Estimated by a model fitted to DFT

Task: estimate the ML-estimated HSE06 hybrid DFT result for the nitrogen–nitrogen complex (Nᵢ–N_O) in beta-gallium(III) oxide.
Answer: E_bind (positive means attraction) for (N_O-Nᵢ)²⁺ from N_O⁺ + Nᵢ⁺ 1.17 eV

Task: estimate the estimated HSE06 hybrid DFT result for the silicon–selenium complex (SiAl–SeO) in theta-aluminum oxide (remark: shallow levels aren't counted).
Answer: charge-state transition level (+/2+) referenced to the VBM 0.63 eV

Q: What does ML-HSE06 hybrid DFT give for the nickel–carbon complex (NiLa–CLa) in rhombohedral perovskite LAO?
A: The E_bind (positive means attraction) for (C_La-Ni_La)⁰ from C_La⁺ + Ni_La⁻ is 0.99 eV.

Q: What does ML-predicted HSE06 hybrid DFT give for the tantalum–germanium complex (TaSi–GeSi) in β-silicon nitride (remark: shallow levels aren't counted)?
A: The charge-state transition level (−/0) under the CBM is 1.91 eV.

Q: What does ML-estimated HSE06 hybrid DFT give for the nitrogen–calcium complex (NO–CaZn) in ZnO (zinc(II) oxide) (remark: shallow levels aren't counted)?
A: The charge-state transition level (−/0) referenced to the VBM is 1.76 eV.

Q: What does ML-estimated HSE06 hybrid DFT give for diffusion of the C_Si-V_Si complex in Si (silicon) (charge state 0)?
A: The migration barrier is 2.51 eV.

Q: What does ML-predicted HSE06 hybrid DFT give for Re on C's site next to interstitial Fe in C (Fd-3m)?
A: The E_bind (positive means attraction) for (Re_C-Feᵢ)³⁺ from Re_C²⁺ + Feᵢ⁺ is -0.37 eV.

Q: What does ML-predicted HSE06 hybrid DFT give for the zinc–barium complex (ZnZr–BaHf) in ordered Hf₀.₅Zr₀.₅O₂ (#7) (ordered mixed crystal)?
A: The E_bind (positive means attraction) for (Ba_Hf-Zn_Zr)²⁻ from Ba_Hf⁰ + Zn_Zr²⁻ is 1.39 eV.

Q: What does ML-predicted HSE06 hybrid DFT give for Se on O's site next to Si on Hf's site in monoclinic HfO2 (P21/c) (remark: shallow levels aren't counted)?
A: The charge-state transition level (2−/0) referenced to the VBM is 5.18 eV.

Q: What does surrogate HSE06 hybrid DFT give for copper hopping between interstitial positions in MgO (magnesia) (charge state +2)?
A: The migration barrier is 0.52 eV.

Q: What does ML-predicted HSE06 hybrid DFT give for the antimony–sodium complex (SbZr–NaZr) in monoclinic zirconium dioxide (#14)?
A: The E_bind (positive means attraction) for neutral pair from neutral constituents is 4.21 eV.

Task: estimate the ML-predicted HSE06 hybrid DFT result for an interstitial vanadium atom adjacent to a substitutional silicon atom in Ge (germanium).
Answer: E_bind (positive means attraction) for (Si_Ge-vanadiumᵢ)⁺ from Si_Ge⁰ + vanadiumᵢ⁺ 0.12 eV

Q: What does estimated HSE06 hybrid DFT give for the lithium–iron complex (LiTi–FeTi) in rutile (titania)?
A: The E_bind (positive means attraction) for (Fe_Ti-Li_Ti)³⁻ from Fe_Ti⁰ + Li_Ti³⁻ is 0.07 eV.

Task: estimate the ML-estimated HSE06 hybrid DFT result for the fluorine–molybdenum complex (Fᵢ–Mo_Si) in 4H-silicon carbide.
Answer: E_bind (positive means attraction) for p-type limit, EF = Ev -0.25 eV

Task: estimate the estimated r2SCAN meta-GGA result for zirconium hopping between interstitial positions in GaAs (gallium(III) arsenide) (charge state +4).
Answer: migration barrier 1.87 eV

Q: What does ML-predicted r2SCAN meta-GGA give for gold hopping between interstitial positions in AlAs (aluminum arsenide) (charge state -1)?
A: The migration barrier is 0.87 eV.